{"formula": "NiTi(PO4)2", "sg": "Cm", "xc": "ML-r2SCAN+U, with HSE06's ε∞", "static dielectric constant κ": 11}
{"formula": "Cs6NpO6", "sg": "#148", "xc": "ML-r2SCAN", "remark": "without LO-TO splitting", "highest optical phonon frequency at Γ [cm^-1]": 584}
{"formula": "Zn3Cd in contact with amorphous HfO2, with 4.5 O/nm² at the interface", "xc": "ML-r2SCAN", "remark": "a learned potential made the glass", "unrelaxed work of separation [J m⁻²]": 3.0}
{"formula": "Br6CaLaTl", "sg": "#1", "xc": "ML-r2SCAN+rVV10", "effective mass of holes [m0]": 2.1}
{"formula": "BiCl6K2Na", "sg": "#81", "xc": "ML-r2SCAN+rVV10", "CBM effective mass [m0]": 1.4}
{"formula": "cesium sulfide", "sg": "#225", "case": "Se_S center, at the defect's most favorable μ limit", "xc": "ML-r2SCAN+rVV10 with HSE06 band edges", "remark": "further charges may be stable", "ΔHf (EF = E_VBM + Eg/2) [eV]": 0.0}
{"formula": "BaBi2Ca3Ni", "sg": "#162", "xc": "ML-r2SCAN", "plasma frequency [eV]": 1.3}
{"formula": "FeP2(001) covered by BiTaO4(010)", "xc": "ML-r2SCAN+rVV10 with HSE06 band edges", "band offset VBM(film) − VBM(substrate) [eV]": -2.0}